Estimated by a model fitted to DFT

formula; functional; remark; result
Cr₅B₃(112) covered by ruthenium dioxide (110); ML-r2SCAN+rVV10; -; separation work 4.3 J/m2
Fm-3m Ag(111) on R-3m PdCoO2(01-15); ML-r2SCAN+rVV10; -; separation work 2.2 J/m2
cerium(001) on Si-ended X1 oxyorthosilicate-structured lanthanum oxyorthosilicate (010); ML-r2SCAN+rVV10; this method failed a lab check: a work of adhesion's change between two substrates; ideal work of separation (W_sep) 1.1 J/m2
RbYS₂(0001) covered by trigonal lanthanum oxide (01-11); ML-r2SCAN+rVV10; -; separation work 0.2 J/m2
I4/mmm ZrH2(101) on P-3m1 CaZn2As2(0001); ML-r2SCAN+rVV10; this method failed a lab check: work of separation; separation work 1.3 J/m2
Pnma Ba3GeO(010) on Cmc21 Bi2GeO5(100); ML-r2SCAN+rVV10; -; separation work 1.2 J/m2
thallium iodide (001) covered by antimony triiodide (0001); ML-r2SCAN+rVV10; -; separation work 0.2 J/m2
lanthanum fluorosulfide (001) covered by strontium oxide (100); ML-r2SCAN+rVV10; -; separation work 0.4 J/m2
Pm-3m PrB6(111) on P-31c Ti6O(0001); ML-r2SCAN+rVV10; -; separation work 3.8 J/m2
Fm-3m Cu(110) on Fm-3m PbTe(100); ML-r2SCAN+rVV10; this method failed a lab check: work of separation; separation work 1.4 J/m2
calcium orthostannate (010) covered by Bi₃Se₄(0001); ML-r2SCAN+rVV10; this method failed a lab check: work of separation; separation work 0.6 J/m2
V₂MoO₈(010) covered by barium orthoplumbate (001); ML-r2SCAN+rVV10; -; separation work 1.1 J/m2
trigonal silica(10-10) covered by cesium dichloroiodide (10-11); ML-r2SCAN+rVV10; -; separation work 1.1 J/m2
wurtzite copper(I) iodide (10-10) covered by Mo₃Ga(111); ML-r2SCAN+rVV10; this method failed a lab check: work of separation; separation work 2.1 J/m2
sodium chloride (110) covered by PtSn(10-10); ML-r2SCAN+rVV10; this method failed a lab check: work of separation; separation work 0.5 J/m2
I-4 Ni3P(101) on P42/mnm TaO2(100); ML-r2SCAN+rVV10; -; separation work 1.6 J/m2
cubic lanthanum(111) covered by iridium(100); ML-r2SCAN+rVV10; -; separation work 4.7 J/m2
Cu₆Sn₅(001) covered by VRh₃(110); ML-r2SCAN+rVV10; -; separation work 4.1 J/m2
GeAsSe(001) covered by zirconium silicon selenide (001); ML-r2SCAN+rVV10; this method failed a lab check: work of separation; separation work 0.3 J/m2
tetragonal yttrium disilicide (103) covered by platinum(100); ML-r2SCAN+rVV10; -; separation work 5 J/m2
bismuth(0001) covered by tantalum(100); ML-r2SCAN+rVV10; -; separation work 1.9 J/m2
Pm-3m FeRh(110) on P4/mmm FePt(101); ML-r2SCAN+rVV10; -; separation work 4.3 J/m2
trigonal lanthanum oxide (0001) covered by gallium germanium telluride (0001); ML-r2SCAN+rVV10; -; separation work 0.4 J/m2
NdCd(110) covered by MnPd(110); ML-r2SCAN+rVV10; -; separation work 2.6 J/m2
rhombohedral molybdenum disulfide (0001) covered by YMg(111); ML-r2SCAN+rVV10; this method failed a lab check: work of separation; separation work 1.5 J/m2
CuPd(110) on rutile-structured tin dioxide (101); ML-r2SCAN+rVV10; this method failed a lab check: a work of adhesion's change between two substrates; ideal work of separation (W_sep) 1.8 J/m2
Im-3m Ir3Ge7(110) on P63mc CdSe(11-20); ML-r2SCAN+rVV10; this method failed a lab check: work of separation; separation work 0.9 J/m2
InGaO₃(0001) covered by magnesium telluride (10-10); ML-r2SCAN+rVV10; -; separation work 0.7 J/m2
TmIn₃(111) covered by Co₂AlSi₂(0001); ML-r2SCAN+rVV10; -; separation work 2.2 J/m2
cadmium chloride (0001) covered by nickel germanide (101); ML-r2SCAN+rVV10; this method failed a lab check: work of separation; separation work 0.2 J/m2
bismuth ferrite (11-20) covered by sodium sulfide (110); ML-r2SCAN+rVV10; -; separation work 1 J/m2
lithium iodide (110) covered by cubic zirconia(110); ML-r2SCAN+rVV10; -; separation work 0.8 J/m2